Estimates, from a fitted model

ML-estimated fundamental band gap [electron volts]
B<sub>2</sub>LaOsO<sub>6</sub>: 1.46
W<sub>2</sub>Tb<sub>2</sub>O<sub>7</sub>: 0.37
PrAgZnAs<sub>0.5</sub>P<sub>1.5</sub>: 0.70
AlKP<sub>2</sub>S<sub>6</sub>: 3.48
Mg<sub>0.97</sub>Cd<sub>0.03</sub>Te: 3.42
CaTe<sub>5</sub>: 0.44
Ga<sub>2</sub>Si<sub>2</sub>S<sub>5</sub>: 2.93
K<sub>1.9</sub>Na<sub>0.1</sub>NbCuSe<sub>4</sub>: 2.20
Rb0.05K1.95Hg3Ge2S8: 2.69
Hg<sub>3</sub>TlSmRb<sub>2</sub>Se<sub>6</sub>: 1.71
Sn<sub>0.15</sub>Ge<sub>0.85</sub>Bi<sub>4</sub>Se<sub>7</sub>: 0.46
OsSe<sub>0.4</sub>S<sub>1.6</sub>: 1.79
Cs3Ta2Ag3S8: 2.73
Sr5As8.28P0.72: 1.02
Cu<sub>2</sub>TiCs<sub>2</sub>S<sub>4</sub>: 2.29
In0.53Sn0.0148Ga0.3552Al0.1As: 0.93